| Compound | Symmetry | System | Method | Remark | Result |
|---|---|---|---|---|---|
| WErN2 | Pnma, No. 62 | - | ML-DFT-HSE06 | 4f levels left out | estimated band gap 0.00 eV |
| ZnSiAsP | I212121, No. 24 | antimony-on-arsenic substitution, in the growth environment that most promotes this defect | ML-r²SCAN with HSE06 band edges | further charges may be stable | formation energy with Fermi level in mid gap 0.42 eV |
| Mg6ZnGa | Amm2 | - | ML-DFT-r2SCAN | - | estimated band gap 0.00 eV |
| a-Si0.28Te0.6Se0.12 | - | - | ML-r²SCAN with HSE06's shift | a learned potential made the glass; this method failed a lab check | estimated Tauc gap 1.12 eV |